Estimated by a model fitted to DFT

- Fm-3m Cu(100) on I-42d AgAlS2(110): ML-estimated r²SCAN+rVV10 (remark: this method failed a lab check: work of separation) ideal work of separation (W_sep) 1.31 J/m2
- I4/mmm TiH2(101) on Pnma NiSi(011): ML-estimated r²SCAN+rVV10 ideal work of separation (W_sep) 2.37 J/m2
- R-3 antimony triiodide (0001) on a P63/mmc lanthanum fluoride selenide (0001) substrate: ML-estimated r²SCAN+rVV10 ideal work of separation (W_sep) 0.27 J/m2
- I-42m Cu2CdGeTe4(001) on a Fm-3m lead sulfide (100) substrate: ML-estimated r²SCAN+rVV10 ideal work of separation (W_sep) 0.54 J/m2
- P4/mmm CoPt(001) on an I4/mmm praseodymium oxytelluride (101) substrate: ML-estimated r²SCAN+rVV10 (remark: this method failed a lab check: work of separation) ideal work of separation (W_sep) 1.71 J/m2
- P63/mmc titanium monoselenide (10-10) on a Fm-3m Co2FeAl(111) substrate: ML-estimated r²SCAN+rVV10 ideal work of separation (W_sep) 2.85 J/m2
- P42/mnm iridium oxide (110) on a P42/nmc mercuric iodide (001) substrate: ML-estimated r²SCAN+rVV10 (remark: this method failed a lab check: work of separation) ideal work of separation (W_sep) 0.76 J/m2
- platinum(001) on top of MnP-structured platinum silicide (011): ML-estimated r²SCAN+rVV10 (remark: this method has passed no lab check, and failed one on pairs that react) separation work 4.04 J/m2
- Pnma Pt2Ge3(100) on an I41/amd calcium chromate (110) substrate: ML-estimated r²SCAN+rVV10 (remark: this method failed a lab check: work of separation) ideal work of separation (W_sep) 0.91 J/m2
- Fm-3m neodymium monotelluride (100) on a Pa-3 zinc diselenide (100) substrate: ML-estimated r²SCAN+rVV10 (remark: this method failed a lab check: work of separation) ideal work of separation (W_sep) 1.44 J/m2
- Pm-3n trimolybdenum silicide (110) on a F-43m indium arsenide (110) substrate: ML-estimated r²SCAN+rVV10 (remark: this method failed a lab check: work of separation) ideal work of separation (W_sep) 3.05 J/m2
- Fm-3m Ir(110) on P41212 TeO2(110): ML-estimated r²SCAN+rVV10 (remark: this method failed a lab check: work of separation) ideal work of separation (W_sep) 2.07 J/m2